Estimates, from a fitted model

For each compound: ML-estimated shear modulus [GPa]; ML-estimated formation enthalpy [eV per atom]; ML-estimated thermal conductivity [W m⁻¹ K⁻¹]; ML-estimated Young's modulus E [GPa]
Ba0.4Sr1.6YbReO6 | 61 -2.91 2.05 162
F | 3.52 -0.22 2.33 8.9
Rb2Sb5F21 | 12.6 -2.50 0.96 31.1
Zn2SiH2Rh5 | 83 -0.44 42.7 217
OsSi2 | 125 -0.39 19.9 298
Cr2C | 136 -0.16 10.1 334
Nb0.9Ni8.1P4 | 76 -0.59 6.7 208
Al1.6Pt2.4 | 74 -0.94 17.6 203
YCo4Se | 54 -0.44 8.3 146
CePt3 (space group I4/mmm) | 54 -0.93 6.1 141
Ni2Sn (space group P63/mmc) | 50.1 -0.23 30.0 139
CoI3 | 8.1 -0.26 1.08 21.3
EuBr3 (space group R-3) | 9.8 -2.01 1.17 25.7
Mg2Si0.44Sn0.165Ge0.385Bi0.01 | 43.7 -0.29 2.97 98
Cu6Ge3Mo2O16 | 29.0 -1.45 2.17 76
I2O7 (space group C2/c) | 23.1 -0.15 5.6 57
Mg3Sb1.4925Bi0.4975Te0.008S0.002 | 14.8 -0.46 1.24 38.4
EuHf6Nb2N12 | 131 -1.62 4.12 318
Rb6AgHSe3S | 7.6 -1.05 0.61 20.1
CaTl2 | 19.0 -0.36 22.8 47.9
BaRuF6 | 21.7 -2.86 1.43 56
NaCuAs3O9 | 29.5 -1.45 3.60 75
Nb0.38V0.62C0.964 | 211 -0.63 33.8 482
CMo | 238 -0.19 130 546